Estimates, from a fitted model

For each compound: ML-estimated Debye temperature [K]; ML-estimated Young's modulus [GPa]
TmPdBi, 207, 107
Yb<sub>2</sub>Zr<sub>2</sub>O<sub>7</sub>, 506, 243
Tm<sub>5</sub>B<sub>2</sub>In<sub>4</sub>, 241, 103
NaCaLaSbP, 270, 70
Sr<sub>9</sub>Tb<sub>4</sub>Sb<sub>6</sub>, 204, 56
YbW, 177, 98
MnPt<sub>2</sub>, 296, 242
Sm<sub>4</sub>Cu<sub>8</sub>GeS<sub>12</sub>, 297, 87
AgTiNi<sub>2</sub>Bi<sub>2</sub>, 203, 92
ErOs<sub>2</sub>, 270, 220
Au0.52Pd0.48Te2, 184, 62
Sm2Te2O7, 316, 99
SrCoSi<sub>3</sub>, 439, 147
NiCu<sub>2</sub>, 376, 159
TiB<sub>12</sub>, 1082, 460
Tl(MnSe)<sub>2</sub> (#139), 164, 41.9
NbSe, 354, 202
Ca2NiCuN2, 415, 137
Ni<sub>2</sub>TiO<sub>4</sub>, 581, 198
Tb<sub>4</sub>Ir<sub>3</sub>Pd, 204, 97
Tm<sub>0.9</sub>Ce<sub>0.1</sub>Al<sub>2</sub>, 371, 140
Nb<sub>4</sub>Re<sub>2</sub>S<sub>8</sub>, 327, 156
Rb<sub>2</sub>TeCr<sub>3</sub>O<sub>12</sub>, 248, 33.8
YbP3, 312, 102